Estimated by a model fitted to DFT

ML-r²SCAN+rVV10 predicts that R-3m BaSiF6(11-20) on I4/mmm Na4OI2(001) has an interface separation energy of 0.22 J/m².
ML-r²SCAN+rVV10 predicts that an Ag(001) coating on YB-ended YB2(11−21) (aluminium diboride structure) (remark: this method has passed no lab check, and failed one on pairs that react) has a work of interfacial separation per unit area of 1.94 J/m².
ML-r²SCAN+rVV10 predicts that the hexagonal TiB2(10-11)/tetragonal CuGaSe2(101) interface (remark: this method failed a lab check: work of separation) has an interface separation energy of 1.66 J/m².
ML-r²SCAN+rVV10 gives the rhombohedral PdCoO2(0001)/cubic SrZrO3(100) interface (remark: this method failed a lab check: work of separation) an interface separation energy of 2.39 J/m².
ML-r²SCAN+rVV10 predicts that a Pd(001) coating on BaF2(110) (fluorite structure) (remark: this method failed a lab check: a work of adhesion's change between two substrates) has a work of interfacial separation per unit area of 0.54 J/m².
ML-r²SCAN+rVV10 gives the L12 VRh3(110)/cubic TiNiSn(110) interface (remark: this method failed a lab check: work of separation) an interface separation energy of 4.05 J/m².
ML-r²SCAN+rVV10 gives the orthorhombic PtGe(001)/NaTl-type LiGa(111) interface an interface separation energy of 1.66 J/m².
ML-r²SCAN+rVV10 predicts that the A15 Nb3Te(111)/tetragonal PbTiO3(100) interface (remark: this method failed a lab check: work of separation) has an interface separation energy of 2.37 J/m².
ML-r²SCAN+rVV10 predicts that the cubic TiIr3(110)/cubic CdF2(110) interface (remark: this method failed a lab check: work of separation) has an interface separation energy of 1.98 J/m².
ML-r²SCAN+rVV10 gives the tetragonal Mn2Au(001)/rhombohedral ZnSnF6(11-20) interface (remark: this method failed a lab check: work of separation) an interface separation energy of 1.6 J/m².
ML-r²SCAN+rVV10 predicts that the γ-Li3PO4(101)/tetragonal ZnSnAs2(100) interface has an interface separation energy of 0.69 J/m².
ML-r²SCAN+rVV10 gives the rhombohedral NaInSe2(01-12)/hexagonal CdS(0001)A interface an interface separation energy of 1.27 J/m².